Machine-learning estimates, not calculations

Crystal	Method	Remark	Result
cubic Cu(100) on orthorhombic AlGaN2(110) [wurtzite (10-10)]	ML-estimated r2SCAN+rVV10	this method failed a lab check: work of separation	work per unit area to separate the interface into two free surfaces 2.1 J m-2
Mo(110) on In2O3(11−20) (corundum structure)	ML-estimated r2SCAN+rVV10	this method failed a lab check: a work of adhesion's change between two substrates	reversible work per unit area to separate the interface into two free surfaces 3.1 J m-2
hexagonal Pm(0001) on cubic CsH(100)	ML-estimated r2SCAN+rVV10	this method failed a lab check: work of separation	work per unit area to separate the interface into two free surfaces 0.6 J m-2
orthorhombic YSi(010) on trigonal MgAl2C2(0001)	ML-estimated r2SCAN+rVV10	this method failed a lab check: work of separation	work per unit area to separate the interface into two free surfaces 1.4 J m-2
La(111)/Sr-terminated SrSnO3(010) interface	ML-estimated r2SCAN+rVV10	this method failed a lab check: a work of adhesion's change between two substrates	reversible work per unit area to separate the interface into two free surfaces 1.4 J m-2
tetragonal TiAl(110) on tetragonal MnGa(001)	ML-estimated r2SCAN+rVV10	-	work per unit area to separate the interface into two free surfaces 4.2 J m-2
Ca(001)/Nb2C(01−11) interface	ML-estimated r2SCAN+rVV10	this method has passed no lab check, and failed one on pairs that react	reversible work per unit area to separate the interface into two free surfaces 1.9 J m-2
TiSi2(010) [Fddd] on cubic Ti3InN(100)	ML-estimated r2SCAN+rVV10	-	work per unit area to separate the interface into two free surfaces 3.3 J m-2
hexagonal TaB2(10-11) on orthorhombic TaVO5(100)	ML-estimated r2SCAN+rVV10	this method failed a lab check: work of separation	work per unit area to separate the interface into two free surfaces 0.7 J m-2
tetragonal WSi2(001) on cubic La(111)	ML-estimated r2SCAN+rVV10	-	work per unit area to separate the interface into two free surfaces 3.5 J m-2
cubic YH2(111) on tetragonal Hf3Si2(110)	ML-estimated r2SCAN+rVV10	-	work per unit area to separate the interface into two free surfaces 2.4 J m-2
orthorhombic TaB(111) on hexagonal Hf3Al3C5(0001)	ML-estimated r2SCAN+rVV10	-	work per unit area to separate the interface into two free surfaces 3.6 J m-2
cubic Rh(110) on orthorhombic AlTaO4(010)	ML-estimated r2SCAN+rVV10	this method failed a lab check: work of separation	work per unit area to separate the interface into two free surfaces 1.5 J m-2
tetragonal Mo3B2(110) on cubic Ra(110)	ML-estimated r2SCAN+rVV10	-	work per unit area to separate the interface into two free surfaces 2.1 J m-2
hexagonal Zn(0001) on orthorhombic V6Si5(110)	ML-estimated r2SCAN+rVV10	-	work per unit area to separate the interface into two free surfaces 2.5 J m-2
hexagonal VB2(10-12) on tetragonal SnO2(110)	ML-estimated r2SCAN+rVV10	this method failed a lab check: work of separation	work per unit area to separate the interface into two free surfaces 2.7 J m-2